Approximate values from a learned model for real and hypothetical materials (not calculations).

[ML-r2SCAN] Cu₃LiGe₂O₆ (space group C2/m), temperature: 300: mean lattice thermal conductivity with one isotope of each element at 300 K by the Boltzmann equation in r2SCAN = 20 W/(m K)
[ML-HSE06+D3] Zr₃TeI₆Cl (space group P3m1): estimated band gap = 0.9 eV
[ML-r2SCAN] amorphous Ti54Zr31Si8Mg7 oxynitride with 36% N (remark: a learned potential made the glass): static dielectric constant = 28
[ML-r2SCAN+rVV10 with HSE06 band edges] InAgTeS (space group Cc), magnesium on the indium site (Mg_{In}) (remark: further charges may be stable): transition level above valence band (0/-1) = 0.0 eV
[ML-HSE06] CrTlEuBP₄O₁₄ (space group P2₁/c), (121) surface plane, from the bulk band edges: ionization potential = 6.2 eV
[ML-r2SCAN] β-calcium, Fe at infinite dilution: heat of solution from its element = 1.3 eV
[ML-r2SCAN] CoTa₃B₃ (space group Cmcm): resistivity at 300 K = 26 μΩ cm
[ML-r2SCAN+rVV10] Os(0001) bonded to diamond-structured C(111) (remark: this method failed a lab check): work of separation = 2.6 J/m²